Machine-learning estimates, not calculations

* monoclinic ZrO2, nearest-neighbor pair of a C interstitial and a Ga atom occupying a Zr site: ML-HSE06 (remark: shallow levels aren't counted) +1/0 level relative to the VBM 3.09 eV
* monoclinic HfO2, 1NN complex of a single Li interstitial with a vacant O site: ML-predicted HSE06 (remark: shallow levels aren't counted) energy of the +1/0 transition above the valence band top 4.76 eV
* alpha-Al2O3 (space group R-3c), nearest-neighbour configuration of the Al vacancy and O at an interstitial site: surrogate HSE06 (remark: shallow levels aren't counted) transition level above valence band (0/-1) 1.45 eV
* Hf0.5Zr0.5O2 in hafnia's polar orthorhombic form, with Hf and Zr in alternate (001) planes, Al on the Hf site paired with a F_i interstitial: surrogate HSE06 (remark: shallow levels aren't counted) 0/-2 ionization level above the VBM 1.77 eV
* wurtzite GaN (space group P63mc), nearest-neighbor pair of a fluorine interstitial and carbon replacing a gallium atom: surrogate HSE06 (remark: shallow levels aren't counted) transition level above valence band (+2/+1) 0.46 eV
* diamond cubic Si (space group Fd-3m), Pd on Si's site next to Te on Si's site: ML-predicted HSE06 (remark: shallow levels aren't counted) energy of the +2/+1 transition above the valence band top 0.25 eV
* zinc-blende GaAs, Nb_Ga-F_i complex: ML-predicted HSE06 (remark: shallow levels aren't counted) 0/-1 ionization level above the VBM 0.96 eV
* 2H-MoS2 (space group P63/mmc), interstitial Li atom with a single S vacancy as its nearest neighbour: surrogate HSE06 (remark: shallow levels aren't counted) thermodynamic charge transition level (+1/0) from the valence band 0.31 eV
* 4H-SiC (space group P63mc), Hf_C-I_Si complex: ML-HSE06 (remark: shallow levels aren't counted) ε(+1/0) − E_V 2.4 eV